Estimates, from a fitted model

For each compound: ML-estimated formation enthalpy per atom [eV/atom]; ML-estimated melting point T_m [K]; ML-estimated Young's modulus [GPa]
CoH2NO5 = -0.76 574 46
MgAl2Ni = -0.38 1203 130
Bi3IS4 (space group C2/c, No. 15) = -0.37 1016 40
TiCu2 = -0.11 1299 150
InPtO4 = -1.2 1630 210
Nd0.5Pr0.5CoO2.985 = -2.6 1938 210
Ca2NiMoO6 = -2.5 1918 180
AlAg3F6 = -2.2 886 49
ScP2 (space group Imma, No. 74) = -1.0 1554 160
RhAu = 0.12 1589 160
Sn2Ir3S2Se6 = -0.46 1292 90
Li5Mg3 = -0.04 570 19
MnAl2 = -0.22 1425 180
K13Sn2NO7 = -1.3 935 33
Tl2Zr = -0.19 1328 100
NiH4Br2O2 = -0.9 585 32
W0.8Mo0.2N0.94 = -0.32 2388 430
EuTiS3 = -1.9 1516 80
Fe2GeO4F2 = -2.0 1297 150
TbB2Br2F7 = -3.0 549 25
Na2GeTe3 = -0.61 805 20
Mn3Co2S8 = -0.71 1187 100
BrCsF2O2 = -1.2 478 17
Ca5Al2Mo2O12 = -3.0 1912 200
BaO13Se6 = -1.2 726 39
MnPb (space group P6/mmm, No. 191) = 0.05 1054 71
Si0.05SnRu0.95 = -0.23 1647 190
NdO2 = -3.2 2361 160
LiMo3Cl13 = -1.2 576 23
CuNiI4 = -0.29 701 26
Na7B3H16 = -0.29 654 26
CeAl6 = -0.31 1497 120